compound	space group	case	functional	remark	result
Li2ZrAlB8	P6/mmm	-	ML-r²SCAN	-	shear modulus 124 GPa
lead (110)/calcium titanate (001) stack	-	-	ML-r²SCAN+rVV10	this method failed a lab check	work of separation 0.5 J/m²
Mg8CoIn7F40	C2	-	ML-HSE06	-	predicted band gap 4.2 eV
Cd3OTe2	Pnma	-	ML-r²SCAN	-	bulk modulus 45 GPa
glassy indium gallium tin oxide (In0.48Ga0.41Sn0.11O1.555)	-	-	ML-r²SCAN	a learned potential made the glass	static dielectric constant 14
La2ZnMnO6	P21/c	-	ML-r²SCAN+U	without LO-TO splitting	top optical phonon 668 cm-1
CaGdTl2	Fm-3m	(111) surface	an ML model of the study of adsorption in HSE06 (starting from r²SCAN's structures)	-	adsorption energy of H by HSE06 -0.4 eV
Li2BC9	Amm2	-	ML-r²SCAN	-	predicted band gap 0.0 eV
Li2PdF5	Cmcm	-	ML-r²SCAN	-	hole mass 1.6 m_e
1L-arsenene/molybdenum disilicide (110) interface	-	-	ML-r²SCAN+rVV10 with HSE06 band edges	this method failed a lab check	electron barrier 0.7 eV
interface between a-Ti0.8Al0.2O1.9 and 1L-WSe2	-	-	ML-r²SCAN with hybrid band edges	a learned potential made the glass; this method failed a lab check	electron barrier -0.2 eV
AgNbO3/LaScO3 on KTaO3(001)	-	-	an ML model of a dielectric-dependent hybrid with spin–orbit coupling	this method failed a lab check	hole barrier from the first layer into the second 0.8 eV
Be3Ba gate electrode on a-HfO2	-	-	ML-r²SCAN	a learned potential made the glass	unrelaxed work of separation 2.3 J/m²
rhenium (0001) deposited on hafnium oxide (001) (baddeleyite structure)	-	-	ML-r²SCAN+rVV10	this method failed a lab check	work of separation 1.8 J/m²
NaScCl4 (11-1)	P2/c	-	ML-r²SCAN+rVV10	-	ionization energy 7.9 eV
interface of cadmium selenide with InAlAs (In fraction 0.625), (001) orientation, at the in-plane lattice constant of InP	-	-	ML-HSE06 with spin–orbit coupling	this method failed a lab check	hole barrier from the first layer into the second -0.6 eV